Learned estimates of DFT results for possibly hypothetical materials

Calculations on a Li-on-Ti substitution (Li_Ti) in Ti2Ni2AlBi [I-42d] with ML-DD-RSH-CAM (remark: further charges may be stable) yield a trap level Et − Ev (−1/0) of 0.0 eV. With ML-DFT-r2SCAN, we obtain for amorphous Co60Mo24Fe16 alloy (remark: a learned potential made the glass; the modulus is about 15% above a fully relaxed glass's) an elastic modulus (E) of 168 GPa. Calculations on the iridium(001)–lead fluoride (110) interface with ML-r²SCAN+rVV10 with HSE06 band edges yield an n-type barrier height of 2.9 eV. Calculations on GaPO3 [R3] with ML-DFT-r2SCAN yield a modulus of rigidity of 16 GPa. With ML-r²SCAN+rVV10, we obtain for the single-layer WSi2N4/nickel(100) interface an unrelaxed work of adhesion of 0.8 J/m². With ML-DFT-r2SCAN, we obtain for amorphous Fe73B12Zr15 alloy (remark: a learned potential made the glass; the modulus is about 15% above a fully relaxed glass's) an elastic modulus (E) of 133 GPa. Calculations on a-Ta53B21P26 with ML-DFT-r2SCAN (remark: a learned potential made the glass) yield a volumetric mass density of 12.2 g/cc. With ML-r²SCAN+rVV10, we obtain for P4/nmm LaSF(001) on Pnnm RuP2(101) (remark: this method failed a lab check) a work of separation W_sep of 1.2 J/m². With ML-r²SCAN+rVV10 with HSE06 band edges, we obtain for the molybdenum(110)–polar orthorhombic hafnia-structured zirconia(110) interface an n-type barrier height of 1.6 eV. With ML-DFT-r2SCAN, we obtain for V3Si on InAlAs2(110) an interfacial energy of 1.1 J/m². Calculations on Li on Zn's site in Zn2Si2As3P [C2] with ML-DD-RSH-CAM (remark: further charges may be stable) yield a trap level Et − Ev (−1/0) of 0.0 eV. Calculations on a-Si24As32Se44 with ML-r²SCAN+rVV10 (remark: a learned potential made the glass) yield a formation energy relative to the pure elements of -0.2 eV/atom.